Estimates, from a fitted model

compound | ML-estimated band gap [electron volts]
EuCdSiS4: 2.64
K4SbAs3Se7: 1.59
Tc0.95Nb0.05O2: 0.59
GaNb2O4: 0.63
In0.06Ga0.94As: 1.32
EuAgBiS3: 1.21
La0.92Eu0.08FeAsO0.85: 0.30
Sr3AsN: 1.21
Sr0.82Eu0.001Cl1.179I: 3.87
BaNbAsO2: 0.74
LiIn3As2Se2: 1.25
Y(PS3)3: 2.86
VAs0.02P0.98O5: 2.27
Sn0.8Ti0.2O2 (P4_2/mnm, No. 136): 3.66
K2Eu0.02Ba0.98P2S6: 3.69
CsPr2Ag3S5: 2.17
CoFePd4O10: 0.92
Lu0.99Ce0.01PO4: 8.74
Ag2CdGeSe4: 1.42
Cs3Cd0.9Cu0.1H5: 3.47
K6ZnTe4: 2.72
K3LiSn3Se8: 2.12
CoO4Sc2: 3.37
KLu7Se11: 1.92
NaYSe0.08S1.92: 3.83
K0.99Rb0.01PPbS4 (P212121): 2.60
Na4Cr5Cl3O11: 1.55
Sm4GaSbO9: 3.93
RbEu5S6: 1.81
Na1.92Li0.08WSe4: 1.84
Nd6S4P3Cl: 1.44
K0.05Cs1.95Sn3F8 (Cm): 4.42